Surrogate-model predictions

crystal; functional; remark; W_sep [J/m^2]
film of Pt2Si(100) on Ba2MgWO6(110); ML-estimated r2SCAN+rVV10; this method failed a lab check: work of separation; 1.4
P213 RhSi(100) on P42/mnm MgTa2O6(100); ML-estimated r2SCAN+rVV10; this method failed a lab check: work of separation; 0.9
film of GaSe(0001) [P63/mmc] on Tb2O2Te(101); ML-estimated r2SCAN+rVV10; -; 0.4
Fm-3m DyH2(111) on Fm-3m SrCl2(111); ML-estimated r2SCAN+rVV10; this method failed a lab check: work of separation; 0.3
Pnma LaAsTe(001) on 4H SiC(11-20); ML-estimated r2SCAN+rVV10; -; 1.2
P-6m2 NbN(10-10) on Fd-3m ZnGa2O4(110); ML-estimated r2SCAN+rVV10; this method failed a lab check: work of separation; 1.2
P63/mmc Ru(0001) on R-3c Cr2O3(0001); ML-estimated r2SCAN+rVV10; this method failed a lab check: work of separation; 1.8
film of NdPt2(110) on BiTaO4(010); ML-estimated r2SCAN+rVV10; this method failed a lab check: work of separation; 2.1
film of CoGe2(111) on Pt(110); ML-estimated r2SCAN+rVV10; -; 3.8
film of FePd(101) on Cu2CdSnTe4(103); ML-estimated r2SCAN+rVV10; this method failed a lab check: work of separation; 1.8
Pm-3m KZnF3(110) on I4/mmm Pr2O2Te(101); ML-estimated r2SCAN+rVV10; -; 0.6
film of NdPt2(110) on K3OI(110); ML-estimated r2SCAN+rVV10; this method failed a lab check: work of separation; 1.2